Approximate values from a learned model for materials that may not exist (not first-principles results).

crystal & space group & system & functional & remark & result \\
\hline
Cu2RhTa & P4/mmm & - & ML-DFT-r2SCAN & - & plasma energy ħω_p 4.94 eV \\
Y$_{2}$PdZr$_{4}$Si$_{3}$ (yttrium palladium zirconium silicide) & P6mm & - & ML-DFT-r2SCAN & - & plasma energy ħω_p 2.31 eV \\
1L-ZrSe$_{3}$ supported on NiSi$_{2}$ (111) & - & - & ML-r2SCAN+rVV10 & - & rigid work of separation 0.99 J/m² \\
ZnTiSiO$_{5}$ & Cc & - & ML-DFT-r2SCAN & - & low-frequency dielectric constant 22.5 \\
Sc$_{2}$GaCrS$_{6}$ (scandium gallium chromium sulfide) & R3 & - & ML-DFT-r2SCAN & - & E$_{form}$ -1.48 eV per atom \\
ZnCoSe$_{2}$ (zinc cobalt selenide) & P$\bar{4}$m2 & (112) surface plane, from the bulk band edges & ML-r2SCAN+rVV10 & - & ionization potential (IP) 5.74 eV \\
SbGa & R3m & neutral Sb-site vacancy (VSb), Sb-rich & ML-r2SCAN+rVV10 & - & E$_{form}$ 2.89 eV \\
CaRuO$_{2}$ (calcium ruthenium oxide) & R$\bar{3}$m & (0001) surface plane & ML-r2SCAN+U & - & ionization potential (IP) 2.56 eV \\
Sr$_{3}$Al$_{12}$Ga$_{5}$Cu$_{2}$Si$_{3}$ & P3m1 & - & ML-DFT-r2SCAN & - & ρ(300 K) 23.2 μΩ-cm \\
amorphous cobalt-molybdenum-boron (71 at.% Co, 8 at.% Mo and 21 at.% B) & - & - & ML-DFT-r2SCAN & a learned potential made the glass; the modulus is about 15% above a fully relaxed glass's & Young modulus 187 GPa \\
Fe2Cu7N6O23 & P21 & - & ML-DFT-HSE06 & - & estimated bandgap energy 1.94 eV \\
Hg3PbO5 & P4/ncc & - & ML-DFT-r2SCAN & - & low-frequency dielectric constant 15.8 \\
a-Hf$_{0.8}$Sc$_{0.2}$O$_{1.63}$N$_{0.18}$/GaN heterojunction & - & - & ML-r2SCAN with hybrid band edges & a learned potential made the glass; this method failed a lab check & CBO (Hf$_{0.8}$Sc$_{0.2}$O$_{1.63}$N$_{0.18}$ relative to GaN) 1.56 eV \\
Li (110) in contact with thortveitite-structured Y$_{2}$Si$_{2}$O$_{7}$ (110) & - & - & ML-r2SCAN+rVV10 & this method failed a lab check & W$_{sep}$ 0.97 J/m² \\
Cu$_{2}$AgO$_{3}$ (copper silver oxide) & Cc & - & ML-r2SCAN+U+rVV10 & - & estimated bandgap energy 0.07 eV \\
Sr$_{2}$Ca$_{2}$Mg$_{2}$BiSb$_{2}$P$_{7}$ & R3 & - & ML-r2SCAN+rVV10 & - & estimated bandgap energy 1.04 eV \\